HoCu₄Be (space group P6̄m2, hexagonal); ML-r²SCAN (remark: 4f levels left out); predicted bandgap energy 0.00 eV